Output of a DFT surrogate

Formula & Symmetry & Case & Method & Remark & Result \\
\hline
Au$_{4}$Cu$_{2}$Mg$_{2}$B & I4/mmm & - & ML-r²SCAN & - & mean interband ε2 from 800 to 2500 nm 36.7 \\
Zn$_{2}$GaPN$_{4}$ & I$\bar{4}$ & point defect Ag$_{\mathrm{Ga}}$ & ML-r2SCAN, against HSE06's band edges & - & defect's deepest level, from the nearer band edge 1.71 eV \\
Br$_{2}$O$_{5}$ & C222$_{1}$ & - & ML-r2SCAN+rVV10 shifted to the HSE06 gap & - & refractive index at 589 nm (along c) 2.08 \\
NaEuAsS$_{4}$ & Ama2 & point defect H$_{\mathrm{i}}$, in the growth that favours it most & ML-r2SCAN+rVV10 with HSE06 band edges & further charges may be stable & formation energy with Fermi level at valence band top (charge +1) 0.41 eV \\
Nb$_{2}$Ag$_{2}$Hg$_{7}$Pb$_{5}$Te$_{4}$ & P3m1 & - & ML-GGA-PBEsol & - & density 10.5 g/cm³ \\
Sr3CaV12O32 & C2/m & - & ML-r2SCAN+U shifted to the HSE06 gap & - & onset of direct absorption at 1 per μm 2.28 eV \\
RaMg2(AsO4)2 & P21 & - & ML-r²SCAN & - & elastic constant (C13) 37 GPa \\
La$_{2}$DyScS$_{6}$ & P2$_{1}$/c & - & ML-r²SCAN & - & strongest infrared line 213 cm-1 \\
Pt8Ga2Ge & C2/m & - & ML-r²SCAN & - & Poisson ratio 0.399 \\
Ra$_{3}$In$_{4}$O$_{9}$ & R32 & - & ML-r2SCAN shifted to the HSE06 gap & - & efficiency of an ideal solar cell 0.5 μm thick by direct absorption 3.2 % \\
Rb4Ba2I4Br3Cl & I4/mmm & - & ML-r2SCAN+rVV10 & - & hole mass (in the ab plane) 2.58 m_e \\
C$_{10}$H$_{13}$O$_{11}$La & P$\bar{1}$ & - & ML-r2SCAN+rVV10 shifted to the HSE06 gap & - & predicted onset above band gap 0.063 eV \\